# Output of a DFT surrogate for materials that may not exist

Calculations on Ba4GeP4 (P42/nmc) with ML-r2SCAN+rVV10 and r2SCAN yield an E_bind of the hole polaron of 42 meV. Calculations on ZrRh2Ga4 (P42/mnm) with ML-DFT-r2SCAN yield an imaginary part of the interband dielectric function at 0.75 eV of 39.0. Calculations on Sc2Zr5Y (Amm2) with ML-DFT-r2SCAN yield an imaginary part of the interband dielectric function at 1.5 eV of 27.6. Calculations on C₁₀H₈Br₃N₃OS (P1̄, No. 2) with ML-r2SCAN+rVV10 shifted to the HSE06 gap yield a real part of the complex refractive index at 589 nm of 1.97. Calculations on Lu₃YBa₄H₂₀ (R3̄m, No. 166) (T/K = 300) with ML-DFT-r2SCAN yield a four-phonon percentage of the total scattering rate of heat-carrying phonons of 7.0. With ML-DFT-r2SCAN, we obtain for Li₂Rh₂GdC (Pmmm, No. 47) an imaginary part of the interband dielectric function at 3 eV of 9.9. With ML-DFT-r2SCAN, we obtain for SnScNbC (P6̄m2, No. 187) a vm of 3.93 km/s. Calculations on La₂ZnO₄ (Imma, No. 74) with ML-DFT-r2SCAN yield a h⁺ polaron eff. mass of 3.7 m_0. With ML-DFT-r2SCAN, we obtain for Zn₂Co₃Fe₃ (Immm, No. 71) a best-axis ρλ of 10.8 ×10⁻¹⁶ Ω m². With ML-r2SCAN+rVV10, we obtain for Bi₆Ge₇Br (Cmcm, No. 63) an E_coh per atom of 3.19 eV per atom. With ML-DFT-r2SCAN, we obtain for Li7Si2 (Cmmm) an imaginary part of the interband dielectric function at 0.5 eV of 3.37. Calculations on Pd3Se2 (R-3m) with ML-r2SCAN+rVV10 yield a ratio of bulk modulus to shear modulus of 3.44. Calculations on C₁₂H₁₄SnBr₅N₂ (P2₁/c, No. 14) with ML-r2SCAN+rVV10 yield a hole DOS mass mdh of 6.0 m_0. Calculations on Bi₂Ag₃Cd (C2/m, No. 12) with ML-r2SCAN+rVV10 yield a lowest principal unscreened plasma frequency of 3.72 eV. With ML-DFT-r2SCAN, we obtain for CaV3As4 (Fmmm) a Poisson's ratio of 0.219. With ML-DFT-r2SCAN, we obtain for CrMnCs₃O₈ (R3m, No. 160) a piezoelectric stress coefficient e33 maximized over crystal orientation of 0.09 C/m².